# Learned estimates of DFT results

orthorhombic Sb₂Se₃(100) with a cubic YRh₂(110) overlayer by ML-r²SCAN+rVV10 (remark: this method failed a lab check) → work of separation 2.39 J/m²
Fm-3m SrCl2(111) on R-3m SrSn2As2(0001) by ML-r²SCAN+rVV10 (remark: this method failed a lab check) → work of separation 0.23 J/m²
cubic RaF₂(110) with a tetragonal GeO₂(101) overlayer by ML-r²SCAN+rVV10 (remark: this method failed a lab check) → work of separation 0.62 J/m²
Fm-3m Cu(100) on P-4m2 CdZnTe2(100) [zincblende (110)], fit 2 by ML-r²SCAN+rVV10 (remark: this method failed a lab check) → work of separation 1.30 J/m²
rhombohedral NaYS₂(101̄4) with a monoclinic Y₂SiO₅(101̄) overlayer by ML-r²SCAN+rVV10 (remark: this method failed a lab check) → work of separation 0.89 J/m²
cubic CdO(100) with a cubic SrTiO₃(110) overlayer by ML-r²SCAN+rVV10 (remark: this method failed a lab check) → work of separation 1.01 J/m²
Fm-3m Li2S(110) on P-3m1 SrMg2As2(0001), fit 4 by ML-r²SCAN+rVV10 (remark: this method failed a lab check) → work of separation 0.76 J/m²
hexagonal AlN(112̄0) with a cubic CaO(100) overlayer by ML-r²SCAN+rVV10 (remark: this method failed a lab check) → work of separation 1.40 J/m²
TiO₂(101) [I4₁/amd] with a hexagonal MoP(101̄1) overlayer by ML-r²SCAN+rVV10 (remark: this method failed a lab check) → work of separation 1.28 J/m²
Fd-3m HfW2(110) on Pm-3m BaZrO3(100) by ML-r²SCAN+rVV10 (remark: this method failed a lab check) → work of separation 2.54 J/m²
Fddd Ag2SO4(011) on P63/mmc K3Sb(0001) by ML-r²SCAN+rVV10 (remark: this method failed a lab check) → work of separation 1.19 J/m²
tetragonal Ti₄O₅(100) with a monoclinic MoO₂(101̄) overlayer by ML-r²SCAN+rVV10 (remark: this method failed a lab check) → work of separation 3.10 J/m²